- ZnCs4OF4 (No. 84), (120) facet: ML-r2SCAN meta-GGA ionization energy 2.76 eV
- Ba4AsI5 (No. 12), (100) facet: ML-r2SCAN meta-GGA ionization energy 4.55 eV
- CsLi2As (I41/amd), (001) surface: ML-r2SCAN+rVV10 ionization energy 1.44 eV
- AlHgAgTe3 (No. 122), (100) facet: ML-r2SCAN meta-GGA ionization energy 5.34 eV